Approximate values: calculated results with some random noise added.

Applied to Ag on Zn's site next to Al on Zn's site in wurtzite ZnO (P63mc), approximate HSE06 hybrid DFT gives the Eb (neutral pair from neutral constituents, positive = bound) as about 1.9 eV.
Applied to indium at the gallium position paired with zirconium at the gallium position in β-Ga2O3 (C2/m), approximate HSE06 hybrid DFT gives the Eb (neutral pair from neutral constituents, positive = bound) as about 0.15 eV.
For the Eb (neutral pair from neutral constituents, positive = bound) for carbon at the silicon position paired with gallium at the silicon position in zinc-blende Si0.5Ge0.5 (compositionally ordered alloy) (remark: C_Si–Ga_Si(-1) can rearrange into a lower defect; C_Si(0) can rearrange into a lower defect), the approximate HSE06 hybrid DFT value is about -0.02 eV.
The table lists the approximate HSE06 hybrid DFT Eb (neutral pair from neutral constituents, positive = bound) for zinc at the indium position paired with an interstitial fluorine atom in bixbyite In2O3 (Ia-3) (remark: Zn_In–F_i(0) can rearrange into a lower defect; the host may rearrange around Zn_In–F_i(0); Zn_In–F_i can rearrange into a lower defect; F_i can rearrange into a lower defect) as 0.4 eV.
Based on approximate HSE06 hybrid DFT, the Eb (neutral pair from neutral constituents, positive = bound) for zinc at the aluminum position paired with an interstitial copper atom in corundum (Al2O3) (remark: Zn_Al–Cu_i can rearrange into a lower defect) is estimated at 7.54 eV.
System: Sn on In's site next to a vacancy of Ga in CuAu-I ordered InGaAs2 (P-4m2, an ordered alloy) (remark: Sn_In–v_Ga can rearrange into a lower defect; v_Ga can rearrange into a lower defect); functional: approximate HSE06 hybrid DFT; Eb (neutral pair from neutral constituents, positive = bound): 1.1 eV.
The value we adopt for the approximate HSE06 hybrid DFT Eb (neutral pair from neutral constituents, positive = bound) of chlorine at the oxygen position paired with a native oxygen interstitial in baddeleyite (ZrO2) (remark: Cl_O–O_i(0) has rearranged away from the named sites) is 2.78 eV.
Approximate HSE06 hybrid DFT | chlorine at the carbon position paired with titanium at the silicon position in 4H-SiC | Eb (neutral pair from neutral constituents, positive = bound) | 1.6 eV
As for silicon at the boron position paired with silicon at the boron position in zinc-blende BAs, the Eb (neutral pair from neutral constituents, positive = bound) with approximate HSE06 hybrid DFT comes out at about 0.09 eV.
